Estimates, from a fitted model

# ML-estimated electrical resistivity [microhm-centimetres]; ML-estimated thermal conductivity [W m⁻¹ K⁻¹]; ML-estimated incompressibility [GPa]; ML-estimated volume per atom [Å³]
PdYbP: 125 6.0 119 17.37
RhYb3: 78 4.47 43.2 27.8
TmAs12: 128 2.59 49.5 22.3
LaGePt3: 69 12.0 140 18.88
Rh1.16Pb1.84 (I4/mcm, #140): 78 10.5 90 21.3
Fe0.15Ga0.85: 78 11.1 86 16.88
VTe3Pb: 378 0.62 35.9 28.2
Pt5SnZr6: 105 9.0 164 19.01
Cu3Se4: 133 6.4 52 19.72
BiCaI: 49.9 11.8 25.8 34.9
RuTiGe (Pnma, #62): 253 4.59 193 14.93